Predictions of a model fitted to DFT for possibly hypothetical materials (not simulated directly)

Crystal	Symmetry	System	Functional	Remark	Result
Ba2WO3F4	#9	(0 0 1) face	ML-r2SCAN+rVV10	-	surface energy γ 0.6 J m⁻²
sodium indate (NaInO2)	#166	Cl-for-O substitution (Cl_O)	ML-r2SCAN with HSE06 band edges	further charges may be stable	(+1/0) thermodynamic transition level above the valence band edge 3.5 eV
UMnTeO6	#163	-	ML-r2SCAN+U and HSE06	-	high-frequency relative permittivity 4.8
N in W at 500 K	-	-	ML-r2SCAN	-	grain boundary segregation free energy -2.9 eV
I4/mmm In(101) on a P-6m2 InSe(0001) substrate	-	-	ML-r2SCAN+rVV10	this method failed a lab check	interface separation energy 0.3 J m⁻²
RaMgO2	#62	(1 0 1) face, from the bulk band edges	ML-r2SCAN	-	ionization potential 3.5 eV
PbS3O10	Pbcn	interstitial O	ML-r2SCAN with HSE06 band edges	further charges may be stable	(+1/0) thermodynamic transition level above the valence band edge 1.6 eV
TaMg3	#59	Mg_Ta–Ta_Mg double antisite, charge: 0	ML-r2SCAN	-	close anti-site pair energy 0.9 eV
Sc3Cu8Ag2Ge4Pd	#12	(0 1 0) face	ML-r2SCAN	-	WF 4.4 eV
Pr2PdHfO7	#74	-	ML-r2SCAN	-	electron effective mass 1.0 m₀
BePt on amorphous SiO2	-	-	ML-r2SCAN	a learned potential made the glass; this method failed a lab check	effective work function of the metal on the dielectric 4.3 eV
Ba2ZrTiO6	Fm-3m	Mn on Zr's site	ML-HSE06	further charges may be stable	(0/−1) thermodynamic transition level above the valence band edge 1.8 eV